ML-DFT-r2SCAN gives a dilute Ga solute in Re (P63/mmc) an impurity solution energy relative to its pure element of 0.36 eV.